# Surrogate-model predictions for real and hypothetical materials (not first-principles results)

non-crystalline 70.9In2O3-29.1MgO (mol%); ML-r²SCAN (remark: a learned potential made the glass); static relative permittivity εr: 15.2
non-crystalline 78Ta2O5-22Nb2O5 (mol%); ML-r²SCAN (remark: a learned potential made the glass); static relative permittivity εr: 20.4
non-crystalline Ge53Sb16S22Te9; ML-r²SCAN (remark: a learned potential made the glass); static relative permittivity εr: 25.9
non-crystalline 51.4La2O3-39B2O3-9.5SiO2 (mol%); ML-r²SCAN (remark: a learned potential made the glass); static relative permittivity εr: 16.0